Values estimated by a neural network for known or invented materials (not simulated directly).

Pt3Ga2As [Pnma] by ML-PBEsol → predicted band gap 0.0 eV
Fe2CaZnO5 [P2_12_12_1, No. 19] by ML-r2SCAN → predicted band gap 1.1 eV
In3Mg2Dy [Cmmm, No. 65] by ML-r2SCAN (remark: 4f levels left out) → predicted band gap 0.0 eV
CuRh3Ca2As4 [P-4m2, No. 115] by ML-r2SCAN → predicted band gap 0.0 eV